Rough figures, taken from calculations and perturbed at random

{"formula": "monoclinic HfO2", "case": "nearest-neighbor pair of a Zr_Hf substitution and tungsten on the hafnium site", "xc": "approximate HSE06", "binding energy (positive if they attract) (W_Hf(-1) + Zr_Hf(0) → W_Hf–Zr_Hf(-1)) [eV]": -0.16}
{"formula": "Hf0.5Zr0.5O2 in hafnia's polar orthorhombic form, with Hf and Zr in alternate (001) planes", "case": "nearest-neighbor pair of a C_O substitution and carbon replacing an oxygen atom", "xc": "approximate HSE06", "remark": "a level of C_O–C_O may be missing", "position of the -2/-4 level above the VBM [eV]": 4.38}
{"formula": "diamond cubic Si", "case": "interstitial Mn atom immediately neighbouring the Ga_Si substitutional defect", "xc": "approximate HSE06", "energy gain upon Ga_Si(-1) + Mn_i(+1) → Ga_Si–Mn_i(0) [eV]": 0.63}
{"formula": "wurtzite AlN", "sg": "P63mc", "case": "N vacancy beside a Ca_Al substitution", "xc": "approximate HSE06", "E(-1/-2) − E_VBM [eV]": 4.88}
{"formula": "4H-SiC", "case": "C substituting for Si and one O atom in place of a host C atom side by side", "xc": "approximate HSE06", "transition level for +1/0 relative to the VBM [eV]": 2.55}
{"formula": "α-quartz SiO2", "sg": "P3221", "case": "C on Si's site", "xc": "approximate HSE06", "energy of the +1/0 transition above the valence band top [eV]": 1.3}
{"formula": "monoclinic ZrO2", "sg": "P21/c", "case": "Al substituting for Zr next to Al at a Zr site", "xc": "approximate HSE06", "remark": "the host may rearrange around Al_Zr–Al_Zr(+1); a lower state of Al_Zr–Al_Zr(+1) may be missing; the host may rearrange around Al_Zr(+1)", "charge-conserving binding energy for Al_Zr(0) + Al_Zr(+1) → Al_Zr–Al_Zr(+1) [eV]": 2.79}